formula, theory, remark, predicted Tauc gap [eV]
tantalum lead oxide glass (Ta0.94Pb0.06O2.41), ML-r2SCAN with HSE06's shift, a learned potential made the glass; this method failed a lab check, 4.57
hafnium aluminum oxide glass (Hf0.97Al0.03O1.985), ML-r2SCAN with HSE06's shift, a learned potential made the glass; this method failed a lab check, 5.47
amorphous Si16Ga23Te61, ML-r2SCAN with HSE06's shift, a learned potential made the glass; this method failed a lab check, 1.06
amorphous Ta65Co30Al5 oxide, ML-r2SCAN with HSE06's shift, a learned potential made the glass; this method failed a lab check, 4.49
"Te-Ge-Se-Sb glass (17 at.% Ge, 15 at.% Se and 13 at.% Sb, balance Te)", ML-r2SCAN with HSE06's shift, a learned potential made the glass; this method failed a lab check, 0.73
amorphous Ba65Si20Ir15 oxide, ML-r2SCAN with HSE06's shift, a learned potential made the glass; this method failed a lab check, 3.77
"zirconium silicon hafnium aluminum oxide glass (Si/(Zr+Si+Hf+Al) = 0.21, Hf/(Zr+Si+Hf+Al) = 0.14, Al/(Zr+Si+Hf+Al) = 0.07)", ML-r2SCAN with HSE06's shift, a learned potential made the glass; this method failed a lab check, 5.34
amorphous Ta85Ti15 oxide, ML-r2SCAN with HSE06's shift, a learned potential made the glass; this method failed a lab check, 4.48
"As-S-Te-Sb glass (23 at.% S, 19 at.% Te and 11 at.% Sb, balance As)", ML-r2SCAN with HSE06's shift, a learned potential made the glass; this method failed a lab check, 0.94
amorphous Ti64Fe22Hf14 oxide, ML-r2SCAN with HSE06's shift, a learned potential made the glass; this method failed a lab check, 3.98
"Si-Ga-Ge glass (35 at.% Ga and 15 at.% Ge, balance Si)", ML-r2SCAN with HSE06's shift, a learned potential made the glass; this method failed a lab check, 1.15
"SiHfAlON glass (19.3 at.% Si, 17.8 at.% Hf, 1.5 at.% Al, 30.7 at.% O and 30.7 at.% N)", ML-r2SCAN with HSE06's shift, a learned potential made the glass; this method failed a lab check, 3.90